Surrogate-model predictions

wurtzite GaN, extra Cu atom between lattice sites next to C at a site normally held by N by surrogate HSE06 -> equilibrium binding energy at mid-gap 1.05 eV
monoclinic HfO2 [P21/c], Co_i interstitial paired with a cobalt atom at an interstitial site by ML-HSE06 (remark: shallow levels aren't counted) -> location of ε(+1/0) above the valence band edge 4.07 eV
3C-SiC, C-site O with an adjacent C vacancy [-1] by surrogate HSE06 -> hopping barrier for long-range diffusion 4.02 eV
AlN [P63mc], Fe_i in the +1 charge state, wurtzite by surrogate HSE06 -> long-range migration barrier 1.23 eV
β-Ga2O3 [C2/m], F_i-O_i complex by estimated HSE06 -> energy released by the reaction F_i(+1) + O_i(+1) → F_i–O_i(+2) 0.26 eV